Surrogate-model predictions (not simulated directly).

Calculations on Ba₄Bi₅As₂ (P2/m) with ML-r²SCAN+rVV10 yield a lowest bulk plasmon energy of 10.6 eV.